Neural-network predictions (not first-principles results)

Compound; Symmetry; Case; Theory; Remark; Result
Au3Np; No. 71; -; ML-r2SCAN; -; compression modulus 109 GPa
NSc4; No. 15; -; ML-r2SCAN; -; Drude plasma frequency 1.6 eV
NiAl(110) on LiYF4(101) (scheelite structure); -; -; ML-r2SCAN+rVV10; this method failed a lab check; reversible work per unit area to separate the interface into two free surfaces 0.5 J m-2
Pt3Sn(111) on Nb2O5(110) (B-type pentoxide structure); -; -; ML-r2SCAN+rVV10; this method failed a lab check; reversible work per unit area to separate the interface into two free surfaces 1.0 J m-2
Mn9O6F11; Cmmm; -; ML-r2SCAN+U; -; compression modulus 126 GPa
largely disordered Ni3Sr on top of HfO2; -; -; ML-r2SCAN; a learned potential made the glass; work of separation with slabs frozen at the interface geometry 2.9 J m-2
CCuLa2Si2W; No. 8; -; ML-r2SCAN; -; Drude plasma frequency 2.4 eV
P4Sb2Sn2Sr; No. 156; -; ML-r2SCAN; -; compression modulus 39 GPa
orthorhombic MoO3(100)/rhombohedral GeTe(11-20); -; -; ML-r2SCAN+rVV10 with HSE06 band edges; -; E_v(MoO3) - E_v(GeTe) -3.0 eV
AgCo3Cu2F23In3Rb3; No. 2; -; ML-r2SCAN+U; -; ΔH_f -2.5 eV per atom
Mg6ScIn9Sn2Pd6; Pm; -; ML-r2SCAN; -; predicted E_gap 0.0 eV
ordered YGa0.2Al0.8; No. 123; (001) face; ML-PBEsol; -; surface energy γ 1.4 J m-2